Estimated by a model fitted to DFT

Formula, Method, Remark, Work of separation [J/m²]
Pm-3m HfIr3(111) with a Fm-3m NiSi2(111) overlayer, ML-predicted r²SCAN+rVV10, -, 4.2
Fm-3m AcH2(111) with a Pm-3m YZn(100) overlayer, ML-predicted r²SCAN+rVV10, -, 1.7
R-3m KYS2(10-14) with a Fm-3m Ac(110) overlayer, ML-predicted r²SCAN+rVV10, this method failed a lab check: work of separation, 0.8
Pa-3 PdAs2(100) with a Fm-3m InTe(100) overlayer, ML-predicted r²SCAN+rVV10, -, 1
Al-terminated Nb2AlC(0001)/Na(110) interface, ML-predicted r²SCAN+rVV10, "this method has passed no lab check, and failed one on pairs that react", 1.2
I-42d CuAlSe2(101) with an I41md NbAs(101) overlayer, ML-predicted r²SCAN+rVV10, this method failed a lab check: work of separation, 1.7
Imm2 Cu2SnTe3(101) on Fm-3m Rh(110), ML-predicted r²SCAN+rVV10, -, 3
C2/c Ta2O5(110) with a P63/mmc La(0001) overlayer, ML-predicted r²SCAN+rVV10, this method failed a lab check: work of separation, 2.4
P-421c Pd4S(100) with a Cmcm HfGe2(001) overlayer, ML-predicted r²SCAN+rVV10, -, 3.6
I4/mmm OsAl2(001) with a Pnma Nb2C(100) overlayer, ML-predicted r²SCAN+rVV10, this method failed a lab check: work of separation, 3.9
P42/mnm MoO2(100) with an I4/mmm MoSi2(001) overlayer, ML-predicted r²SCAN+rVV10, -, 1.8
C2/m NbTe2(10-1) with an Im-3m Ta(100) overlayer, ML-predicted r²SCAN+rVV10, -, 2.4
Fd-3m MgCu2(110) with a Pnma Pt3Ge2(100) overlayer, ML-predicted r²SCAN+rVV10, -, 3.5
Pnma Cr3C2(001) with a Pnma MoGe2(100) overlayer, ML-predicted r²SCAN+rVV10, -, 3.6
Cmc21 HfGeTe4(010) on P-4m2 InGaP2(112) [zincblende (110)], ML-predicted r²SCAN+rVV10, -, 0.3
F-43m InSb(110) with a Pm-3m Sr3BiN(110) overlayer, ML-predicted r²SCAN+rVV10, -, 0.8
Cmcm ScGe(001) with an Im-3m Na(100) overlayer, ML-predicted r²SCAN+rVV10, -, 0.8
P42/mmc PtS(101) with an I41/amd Sn(110) overlayer, ML-predicted r²SCAN+rVV10, this method failed a lab check: work of separation, 1.5
P-3m1 SiTe2(0001) on P-3m1 Ag2F(01-11), ML-predicted r²SCAN+rVV10, -, 0.8
P4/mmm TiAl(001) with a Fm-3m TiN(100) overlayer, ML-predicted r²SCAN+rVV10, -, 2.9
R-3m B(01-12) on Pnma PbBr2(100), ML-predicted r²SCAN+rVV10, -, 1.5
Fm-3m AgCl(100) with a R-3m LiCoO2(10-14) overlayer, ML-predicted r²SCAN+rVV10, -, 0.8
P6/mmm AlB2(0001) with a Pm-3m YZn(110) overlayer, ML-predicted r²SCAN+rVV10, -, 3.2
P-3m1 CaZn2As2(0001) with a P63/mmc Ta3AlC2(0001) overlayer, ML-predicted r²SCAN+rVV10, this method failed a lab check: work of separation, 2.5
P-3m1 SrZn2P2(10-11) with an I-43d Y2C3(100) overlayer, ML-predicted r²SCAN+rVV10, this method failed a lab check: work of separation, 1.4
P6222 TaGe2(0001) on Pmmn Cu3Al(100), ML-predicted r²SCAN+rVV10, -, 2.9
Pnma GdScO3(001) with a Fm-3m ScSe(100) overlayer, ML-predicted r²SCAN+rVV10, this method failed a lab check: work of separation, 1.3
P42/nmc HfO2(101) with a Fm-3m K2SnCl6(111) overlayer, ML-predicted r²SCAN+rVV10, -, 0.5
Fm-3m ScSb(100) on P63/mmc Nb2AlC(0001), ML-predicted r²SCAN+rVV10, -, 2.9
Cmcm BaPd(010) with a Cmcm TaB(111) overlayer, ML-predicted r²SCAN+rVV10, -, 1.5
P42/mnm GeO2(100) with a Cmcm NbB(010) overlayer, ML-predicted r²SCAN+rVV10, this method failed a lab check: work of separation, 3.5
Fm-3m PrH2(111) on P3m1 CuScS2(11-20), ML-predicted r²SCAN+rVV10, this method failed a lab check: work of separation, 1.2